Output of a DFT surrogate for materials that may not exist (not calculations)

Calculations on CdCN$_2$ (01$\bar{1}$2) on a SiO$_2$ (101) [I$\bar{4}$2d] substrate with ML-r2SCAN+rVV10 yield a shortest distance across of 1.72 Å. With ML-r2SCAN+rVV10, we obtain for NdScO$_3$ (001) on an YMg (100) substrate a shortest distance across of 2.19 Å. Calculations on Fm-3m PbS(100) on Immm CsS(101) with ML-r2SCAN+rVV10 yield a shortest distance across of 3.13 Å. With ML-r2SCAN+rVV10, we obtain for TiAl$_3$ (101) on a SrTiN$_2$ (001) substrate a shortest distance across of 1.92 Å.